ML-r2SCAN+U predicts that AgFeSc2O6 in No. 10 has a density of 4.97 g/cm³.
ML-DFT (r2SCAN) gives SrTa6N7 in No. 123 a width of hyperbolic range of 0.021 eV.
ML-r2SCAN+rVV10 gives Rb2Sb2TeSBr12 in No. 119 an estimated least direct gap with spin-orbit coupling of 1.67 eV.
ML-DFT (r2SCAN) gives Y2Mg3Ag2 in No. 12 an interband ε2 (2 eV) of 11.9.